Estimated by a model fitted to DFT

Q: What does ML-estimated r²SCAN+rVV10 give for the RuAl2(111)/HoN(100) interface?
A: The ideal work of separation (W_sep) is 1.99 J m-2.

Q: What does ML-estimated r²SCAN+rVV10 give for the MoB2(10-11)/YSe(100) interface?
A: The ideal work of separation (W_sep) is 2.52 J m-2.

Q: What does ML-estimated r²SCAN+rVV10 give for the PdSb2(110)/DyNiSb(110) interface (remark: this method failed a lab check: work of separation)?
A: The ideal work of separation (W_sep) is 1.95 J m-2.

Task: estimate the ML-estimated r²SCAN+rVV10 result for the interface between Nb(110) and In2O3(110) (bixbyite type) (remark: this method failed a lab check: a work of adhesion's change between two substrates).
Answer: separation work 3.29 J m-2

Q: What does ML-estimated r²SCAN+rVV10 give for the Ir2P(110)/TiS3(001) interface (remark: this method failed a lab check: work of separation)?
A: The ideal work of separation (W_sep) is 1.2 J m-2.

Task: estimate the ML-estimated r²SCAN+rVV10 result for the rhombohedral BaTiO3(11-20)/NaBr(100) interface.
Answer: ideal work of separation (W_sep) 0.42 J m-2

Q: What does ML-estimated r²SCAN+rVV10 give for the TiSi(210)/Xe(100) interface (remark: this method failed a lab check: work of separation)?
A: The ideal work of separation (W_sep) is 0.19 J m-2.

Q: What does ML-estimated r²SCAN+rVV10 give for the Gd2BiO2(101)/LaNi2(100) interface?
A: The ideal work of separation (W_sep) is 2.15 J m-2.

Task: estimate the ML-estimated r²SCAN+rVV10 result for the ScN(100)/Cu2ZnSiS4(110) interface.
Answer: ideal work of separation (W_sep) 0.56 J m-2

Q: What does ML-estimated r²SCAN+rVV10 give for the MnIr(112)/SrMg2As2(0001) interface (remark: this method failed a lab check: work of separation)?
A: The ideal work of separation (W_sep) is 2.28 J m-2.

Task: estimate the ML-estimated r²SCAN+rVV10 result for the MoB2(10-11)/ZrSiSe(001) interface.
Answer: ideal work of separation (W_sep) 1.72 J m-2

Task: estimate the ML-estimated r²SCAN+rVV10 result for the TiAl3(112)/VTc(110) interface.
Answer: ideal work of separation (W_sep) 4.68 J m-2

Task: estimate the ML-estimated r²SCAN+rVV10 result for the Pt3Si(11-1)/MgB9N(0001) interface (remark: this method failed a lab check: work of separation).
Answer: ideal work of separation (W_sep) 3.86 J m-2

Q: What does ML-estimated r²SCAN+rVV10 give for the LiZn(111)/ZrS(001) interface?
A: The ideal work of separation (W_sep) is 0.76 J m-2.

Q: What does ML-estimated r²SCAN+rVV10 give for the Cr(110)/TaAs2(20-1) interface?
A: The ideal work of separation (W_sep) is 3.37 J m-2.

Task: estimate the ML-estimated r²SCAN+rVV10 result for the NbAu2(11-20)/NaF(100) interface (remark: this method failed a lab check: work of separation).
Answer: ideal work of separation (W_sep) 0.73 J m-2

Q: What does ML-estimated r²SCAN+rVV10 give for Fm-3m YSb(100) on Fm-3m ZrN(100)?
A: The ideal work of separation (W_sep) is 1.09 J m-2.

Q: What does ML-estimated r²SCAN+rVV10 give for Pm-3m NdCd(110) on Pnma Ca3SiO(100) (remark: this method failed a lab check: work of separation)?
A: The ideal work of separation (W_sep) is 1.3 J m-2.

Task: estimate the ML-estimated r²SCAN+rVV10 result for the Ti3Al(0001)/LaBO3(011) interface (remark: this method failed a lab check: work of separation).
Answer: ideal work of separation (W_sep) 1.23 J m-2

Task: estimate the ML-estimated r²SCAN+rVV10 result for the interface between CuPd(110) and FeB-type ZrSi(111) (remark: this method has passed no lab check, and failed one on pairs that react).
Answer: separation work 3.45 J m-2

Q: What does ML-estimated r²SCAN+rVV10 give for the Cr3C(001)/Re(0001) interface?
A: The ideal work of separation (W_sep) is 6.05 J m-2.

Q: What does ML-estimated r²SCAN+rVV10 give for P-3m1 NiTe2(0001) on P21/m TaSe3(001)?
A: The ideal work of separation (W_sep) is 0.38 J m-2.

Q: What does ML-estimated r²SCAN+rVV10 give for the LiBr(110)/SnSe(010) [Cmcm] interface?
A: The ideal work of separation (W_sep) is 0.27 J m-2.

Q: What does ML-estimated r²SCAN+rVV10 give for the MgIn2S4(100)/In2S3(001) interface?
A: The ideal work of separation (W_sep) is 0.38 J m-2.

Task: estimate the ML-estimated r²SCAN+rVV10 result for the interface between Mg(0001) and Zr-terminated orthorhombic perovskite-type SrZrO3(101) (remark: this method failed a lab check: a work of adhesion's change between two substrates).
Answer: separation work 0.91 J m-2

Task: estimate the ML-estimated r²SCAN+rVV10 result for P6/mmm NbAu2(11-20) on P63mc MoN(10-10).
Answer: ideal work of separation (W_sep) 3.39 J m-2

Q: What does ML-estimated r²SCAN+rVV10 give for the Y2BiO2(101)/Cu6Sn5(100) interface?
A: The ideal work of separation (W_sep) is 1.18 J m-2.

Q: What does ML-estimated r²SCAN+rVV10 give for F-43m CdTe(100) on Fm-3m NaBr(100)?
A: The ideal work of separation (W_sep) is 0.21 J m-2.

Task: estimate the ML-estimated r²SCAN+rVV10 result for the YB4(001)/cubic NbN(100) interface.
Answer: ideal work of separation (W_sep) 2.3 J m-2

Q: What does ML-estimated r²SCAN+rVV10 give for P-4m2 AlInAs2(112) [zincblende (110)] on Pbam Bi2Al4O9(100)?
A: The ideal work of separation (W_sep) is 0.77 J m-2.

Task: estimate the ML-estimated r²SCAN+rVV10 result for the YbIn(110)/CuAl(10-1) interface.
Answer: ideal work of separation (W_sep) 2.2 J m-2

Q: What does ML-estimated r²SCAN+rVV10 give for the hexagonal La(0001)/ScAuSn(100) interface (remark: this method failed a lab check: work of separation)?
A: The ideal work of separation (W_sep) is 2.27 J m-2.